| formula | space group | functional | electronic contribution to the dielectric constant |
|---|---|---|---|
| ordered Ba$_{0.25}$Sr$_{0.5}$Ca$_{0.25}$Te | P2/m, no. 10 | ML-HSE06 | 5.43 |
| Hf$_3$MgNb$_6$V$_2$O$_{27}$ | Pa$\bar{3}$, no. 205 | ML-r2SCAN | 3.60 |